Rough figures, taken from calculations and perturbed at random

Task: estimate the approximate hybrid DFT (HSE06) result for a C-on-Ga substitution next to interstitial H (C$_{Ga}$–H$_{i}$) in gallium nitride (GaN).
Answer: binding energy of the complex for E$_F$ at the VBM (> 0 is attractive) 1.41 eV

Task: estimate the approximate hybrid DFT (HSE06) result for an Al-on-Zr substitution next to a La-on-Hf substitution (AlZr–LaHf) in ordered Hf$_{0.5}$Zr$_{0.5}$O$_2$ (Pc) (alloy in an ordered configuration) (remark: the host may rearrange around Al_Zr–La_Hf(0)).
Answer: binding energy of the complex for neutral defects (> 0 is attractive) 0.97 eV

Q: What does approximate hybrid DFT (HSE06) give for an Al-on-Hf substitution next to interstitial F (Al$_{Hf}$–F$_{i}$) in monoclinic HfO$_2$ (P2$_1$/c) (remark: Al_Hf–F_i(0) can rearrange into a lower defect; Al_Hf–F_i can rearrange into a lower defect; the host may rearrange around F_i(0); F_i can rearrange into a lower defect)?
A: The binding energy of the complex for Al$_{Hf}^{×}$ + F$_{i}^{×}$ ⇌ (Al$_{Hf}$–F$_{i}$)$^{×}$ (> 0 is attractive) is 2.07 eV.

Q: What does approximate hybrid DFT (HSE06) give for a substitutional B impurity next to a substitutional Sb impurity (BSi–SbSi) in Si?
A: The binding energy of the complex for B$_{Si}$′ + Sb$_{Si}^{•}$ ⇌ (B$_{Si}$–Sb$_{Si}$)$^{×}$ (> 0 is attractive) is 0.26 eV.

Q: What does approximate hybrid DFT (HSE06) give for a Be-on-Si substitution next to a Cl-on-C substitution (BeSi–ClC) in 4H-SiC?
A: The binding energy of the complex for Be$_{Si}$′′ + Cl$_{C}^{••}$ ⇌ (Be$_{Si}$–Cl$_{C}$)$^{×}$ (> 0 is attractive) is 3.7 eV.

Q: What does approximate hybrid DFT (HSE06) give for La on Al's site next to Ti on Al's site in alpha-Al2O3 (R-3c)?
A: The binding energy of the complex for neutral defects (> 0 is attractive) is -0.21 eV.

Q: What does approximate hybrid DFT (HSE06) give for B on N's site next to Mg on B's site in h-BN (P63/mmc)?
A: The binding energy of the complex for B$_{N}^{×}$ + Mg$_{B}$′ ⇌ (B$_{N}$–Mg$_{B}$)′ (> 0 is attractive) is 2.33 eV.

Q: What does approximate hybrid DFT (HSE06) give for a Ca-on-Zr substitution next to a Ta-on-Zr substitution (CaZr–TaZr) in baddeleyite (ZrO$_2$) (remark: the host may rearrange around Ca_Zr–Ta_Zr(+1); the host may rearrange around Ca_Zr(0))?
A: The binding energy of the complex for Ca$_{Zr}^{×}$ + Ta$_{Zr}^{•}$ ⇌ (Ca$_{Zr}$–Ta$_{Zr}$)$^{•}$ (> 0 is attractive) is -0.13 eV.

Q: What does approximate hybrid DFT (HSE06) give for a F-on-O substitution next to an Y-on-Hf substitution (FO–YHf) in HfSiO$_4$ (I4$_1$/amd) (remark: the host may rearrange around F_O–Y_Hf(-2); the host may rearrange around F_O(-1))?
A: The binding energy of the complex for E$_F$ at the CBM (> 0 is attractive) is 0.03 eV.